Surrogate-model predictions for possibly hypothetical materials.

We ran ML-r2SCAN shifted to the HSE06 gap on Cu2 F8 Mg1 (space group P4/mcc, No. 124) and found that its refractive index at 589 nm is 1.70.
We ran ML-r2SCAN shifted to the HSE06 gap on RbCr4InCo2Se2S8 (space group P-1) and found that its refractive index at 589 nm is 3.39.
When Po2VBr4Cl2 (space group C2/m) is calculated with ML-r2SCAN+U+rVV10 shifted to the HSE06 gap, the refractive index at 589 nm is 2.65.
When Cu1 P1 S4 (space group C2/c, No. 15) is calculated with ML-r2SCAN+rVV10 shifted to the HSE06 gap, the refractive index at 589 nm is 2.87.
When K2NiF6 (space group R-3m) is calculated with ML-r2SCAN shifted to the HSE06 gap, the refractive index at 589 nm is 1.68.
We ran ML-r2SCAN+U+rVV10 shifted to the HSE06 gap on Rb3Fe2Br9 (space group P63/mmc) and found that its refractive index at 589 nm is 2.16.
We ran ML-r2SCAN+rVV10 shifted to the HSE06 gap on C12H20N6O8S2Zn (space group C2/m, No. 12) and found that its refractive index at 589 nm is 1.86.
When Bi3Ga5O12 (space group Ia-3d) is calculated with ML-r2SCAN shifted to the HSE06 gap, the refractive index at 589 nm is 2.26.
We ran ML-r2SCAN shifted to the HSE06 gap on Mg3TeO6 (magnesium orthotellurate) (space group Pca2_1, No. 29) and found that its refractive index at 589 nm is 1.78.
We ran ML-r2SCAN shifted to the HSE06 gap on Bi3 Ga1 Te6 (space group Cmc2_1, No. 36) and found that its refractive index at 589 nm is 4.52.
We ran ML-r2SCAN+rVV10 shifted to the HSE06 gap on NaLi2TbBr6 (space group R3) and found that its refractive index at 589 nm is 1.85.
We ran ML-r2SCAN+rVV10 shifted to the HSE06 gap on O6 Sn1 Te2 (space group C2/m, No. 12) and found that its refractive index at 589 nm is 2.13.
We ran ML-r2SCAN+U shifted to the HSE06 gap on Ba3 Mn2 O6 (space group I4/mmm, No. 139) and found that its refractive index at 589 nm is 2.27.
We ran ML-r2SCAN shifted to the HSE06 gap on CrP2 (chromium diphosphide) (space group Pbca, No. 61) and found that its refractive index at 589 nm is 4.87.
When CaSn2S3 (space group Pccm) is calculated with ML-r2SCAN+rVV10 shifted to the HSE06 gap, the refractive index at 589 nm is 3.64.
When Ga2 O6 Sb1 V1 (space group C2/c, No. 15) is calculated with ML-r2SCAN+U shifted to the HSE06 gap, the refractive index at 589 nm is 2.10.
We ran ML-r2SCAN+U shifted to the HSE06 gap on BiNbO4 (bismuth orthoniobate) (space group P2/c, No. 13) and found that its refractive index at 589 nm is 2.47.
When Cd1 Ge1 K2 S4 (space group I-4, No. 82) is calculated with ML-r2SCAN+rVV10 shifted to the HSE06 gap, the refractive index at 589 nm is 2.18.
We ran ML-r2SCAN shifted to the HSE06 gap on O9 P2 Pb1 V1 Zn1 (space group P-1, No. 2) and found that its refractive index at 589 nm is 1.89.
We ran ML-r2SCAN+rVV10 shifted to the HSE06 gap on As1 Na2 S2 (space group P2_12_12_1, No. 19) and found that its refractive index at 589 nm is 2.45.
We ran ML-r2SCAN+rVV10 shifted to the HSE06 gap on Co5 Ge5 Li3 Sc1 Ti1 V3 (space group Cm, No. 8) and found that its refractive index at 589 nm is 6.16.
We ran ML-r2SCAN shifted to the HSE06 gap on Lu2 O11 Te4 (space group C2/c, No. 15) and found that its refractive index at 589 nm is 2.15.
When C12H13NO4 (space group P-1, No. 2) is calculated with ML-r2SCAN+rVV10 shifted to the HSE06 gap, the refractive index at 589 nm is 1.85.
We ran ML-r2SCAN+rVV10 shifted to the HSE06 gap on Cl6 Fr2 Na1 Sc1 (space group Fm-3m, No. 225) and found that its refractive index at 589 nm is 1.77.
We ran ML-r2SCAN+U+rVV10 shifted to the HSE06 gap on Li6Mn9Cr4Ge2O30 (space group P-1) and found that its refractive index at 589 nm is 2.32.
When F12 Hg1 Ir6 (space group P-1, No. 2) is calculated with ML-r2SCAN+U shifted to the HSE06 gap, the refractive index at 589 nm is 2.78.
When Br6 Fr1 K5 (space group C2/m, No. 12) is calculated with ML-r2SCAN+rVV10 shifted to the HSE06 gap, the refractive index at 589 nm is 1.63.
We ran ML-r2SCAN+rVV10 shifted to the HSE06 gap on C4H16Bi5FO11 (space group P1, No. 1) and found that its refractive index at 589 nm is 1.98.
We ran ML-r2SCAN+U shifted to the HSE06 gap on Li1 O6 V3 (space group P1, No. 1) and found that its refractive index at 589 nm is 2.72.
When NdLuO3 (space group Pnma) is calculated with ML-r2SCAN shifted to the HSE06 gap, the refractive index at 589 nm is 2.03.
We ran ML-r2SCAN+rVV10 shifted to the HSE06 gap on Sr2GeN2 (space group P21/c) and found that its refractive index at 589 nm is 2.55.
We ran ML-r2SCAN+rVV10 shifted to the HSE06 gap on Al1 In1 Se2 Te2 Zn1 (space group P1, No. 1) and found that its refractive index at 589 nm is 3.01.